Learned estimates of DFT results for real and hypothetical materials (not simulated directly).

We ran ML-DFT-r2SCAN on HfMo2 on a ZnTe (001) substrate and found that its interfacial energy is 0.80 J/m2.
When TiGe2 (010) deposited on Ca2AsI (0001) is calculated with ML-r²SCAN+rVV10 (remark: this method failed a lab check), the work of separation is 0.31 J/m2.
When an amorphous SiO2/HfO2 stack with an oxide layer whose cations are 75% gallium and 25% cerium is calculated with ML-DFT-r2SCAN (remark: a learned potential made the glass; this method failed a lab check; the HfO2 is largely crystalline), the Vt shift is -0.109 V.
We ran ML-RPBE on the (100) surface of TaAu7Ag2 (space group C2/m) and found that its RPBE ΔE_ads(*O) is 1.59 eV.